ML-DFT-r2SCAN gives Al3Fe2Pt4Rh15 (space group #12) an ε_2^inter(0.75 eV) of 109.
ML-r2SCAN shifted to the HSE06 gap predicts that Cu5O2(PO4)2 (space group P-1) has a refractive index in the long-wavelength limit of 1.91.